# Properties predicted by machine learning for real and hypothetical materials

CsRbB2Cl8 in No. 147 by ML-r²SCAN+rVV10 -> SOC-corrected formation energy -1.65 eV atom⁻¹
SnV2Se6 (tin vanadium selenide) in No. 162 by ML-r²SCAN -> SOC-corrected formation energy -0.65 eV atom⁻¹
LaIrAs2 (lanthanum iridium arsenide) in No. 63 by ML-r²SCAN -> SOC-corrected formation energy -1.02 eV atom⁻¹
Mg-Dy-Sn compound MgDy4Sn in No. 15 by ML-r²SCAN -> SOC-corrected formation energy -0.26 eV atom⁻¹